Surrogate-model predictions

estimated HSE06 gives fluorine at an interstitial site adjacent to vanadium at an interstitial site in diamond cubic Si a pair binding energy (F_i (q = +1) + vanadium_i (q = 0) -> (F_i–vanadium_i) (q = +1), > 0 is attractive) of 1.35 eV.
ML-predicted HSE06 predicts that In on Zr's site next to La on Hf's site in HfZrO4 (Pc) (an ordered alloy) has a pair binding energy (Fermi energy at mid-gap, > 0 is attractive) of -0.09 eV.
ML-predicted HSE06 gives F on O's site next to interstitial H in ceria (CeO2) (Fm-3m) a pair binding energy (F_O (q = +1) + H_i (q = 0) -> (F_O–H_i) (q = +1), > 0 is attractive) of 0.11 eV.
ML-HSE06 predicts that N_O–Ta_Ge in argutite (GeO2) (remark: shallow levels aren't counted) has a (+1/0) defect level above the top of the valence band of 1.43 eV.
surrogate r²SCAN predicts that diffusion of the Ni_C-V_C complex in TaC (Fm-3m, cubic) (rock-salt) has a migration barrier of 4.03 eV.
ML-HSE06 predicts that Mg on Ga's site next to Sr on Ga's site in wurtzite GaN (P63mc) has a pair binding energy (Mg_Ga (q = -1) + Sr_Ga (q = 0) -> (Mg_Ga–Sr_Ga) (q = -1), > 0 is attractive) of 0.29 eV.
ML-estimated HSE06 predicts that N on O's site next to Sc on Hf's site in monoclinic HfO2 (P21/c) has a pair binding energy (N_O (q = +4) + Sc_Hf (q = 0) -> (N_O–Sc_Hf) (q = +4), > 0 is attractive) of 1.66 eV.
surrogate HSE06 predicts that Mg_Ti–C_i in rutile TiO2 (P4_2/mnm, tetragonal) has a pair binding energy (Mg_Ti (q = -2) + C_i (q = 0) -> (Mg_Ti–C_i) (q = -2), > 0 is attractive) of 0.29 eV.